Surrogate-model predictions

With surrogate HSE06, we obtain for a complex of F substituting for O and As at a site normally held by O at nearest-neighbour separation in HfO2 in Pca21 (remark: shallow levels aren't counted) a +8/+6 level, VBM-referenced of 0.65 eV.